Estimates for ideal, clean interfaces

| Compound | Method | Work of interfacial separation [J m-2] |
|---|---|---|
| Fm-3m Au(110)/Pnma Ru2Si(100) interface | estimated r2SCAN+rVV10 | 3.28 |